According to ML-HSE06 with spin-orbit coupling where it matters, over all directions, Al2Zr2O7 in C2/c, #15 (carriers: electrons) has a mean electron mass of 1.57 electron masses. According to ML-r2SCAN+rVV10, Y3UO4Cl4 in Amm2, #38 has a mean electron mass of 1.33 electron masses. At the ML-r2SCAN level, Ba2ZrTi2Sn2O12 in P42/nnm shows a mean electron mass of 1.50 electron masses. At the ML-r2SCAN level, NaGaS2O8 in P-1, #2 shows a mean electron mass of 0.59 electron masses. At the ML-r2SCAN+rVV10 level, Sn3Ge6Sb12Se15S16 in P-3m1, #164 shows a mean electron mass of 0.31 electron masses. According to ML-r2SCAN+U, NiS3N2O3 in Fddd, #70 has a mean electron mass of 7.6 electron masses. At the ML-r2SCAN+rVV10 level, Se13H16S5 in P21 shows a mean electron mass of 2.36 electron masses. At the ML-r2SCAN level, PrWO4Br in P-1, #2 shows a mean electron mass of 1.69 electron masses. According to ML-r2SCAN+U, K2Rb2U3Si4O17 in P-31m, #162 has a mean electron mass of 9.0 electron masses. At the ML-r2SCAN level, ZrSnB6O12 in P21/c, #14 shows a mean electron mass of 5.5 electron masses. At the ML-r2SCAN level, Ca2BiUO8 in Cmmm, #65 shows a mean electron mass of 4.7 electron masses. At the ML-r2SCAN+U level, Ti2NbO5 in Pmn21, #31 shows a mean electron mass of 2.35 electron masses. At the ML-r2SCAN+rVV10 level, NaCuAl2S4 in P-1 shows a mean electron mass of 0.33 electron masses. At the ML-r2SCAN+rVV10 level, Rb3NbTeS3 in Pmc21 shows a mean electron mass of 2.07 electron masses. According to ML-r2SCAN, ordered Al0.25Ga1.75Si0.125Ge0.875Te in P-1, #2 has a mean electron mass of 0.137 electron masses. According to ML-r2SCAN+rVV10, Rb2CsSbSe4 in R-3m, #166 has a mean electron mass of 0.64 electron masses. According to ML-r2SCAN, Y17Si6Ag3Se15S24 in P2/m, #10 has a mean electron mass of 1.02 electron masses. At the ML-r2SCAN level, CsRbTaVN4 in I-4, #82 shows a mean electron mass of 0.67 electron masses. At the ML-r2SCAN+U level, LaCr3(BO3)4 in R32, #155 shows a mean electron mass of 3.8 electron masses. According to ML-r2SCAN+rVV10, Cs2Li2TeSe in P4mm has a mean electron mass of 0.35 electron masses. At the ML-r2SCAN+rVV10 level, Ca2YRuO6 in F-43m shows a mean electron mass of 1.11 electron masses. According to ML-r2SCAN, Y2Sc4Te3S6 in P21/m, #11 has a mean electron mass of 0.77 electron masses. At the ML-r2SCAN+U level, MnTi(BO3)2 in R-3m, #166 shows a mean electron mass of 5.2 electron masses. At the ML-r2SCAN+rVV10 level, Mg3Si2O5(OH)4 in P31m shows a mean electron mass of 0.51 electron masses.